Estimated by a model fitted to DFT

{"compound": "4H-silicon carbide", "system": "N hopping between interstitial positions, 3+ charge state", "method": "ML-predicted DFT-HSE06", "migration barrier [eV]": 1.89}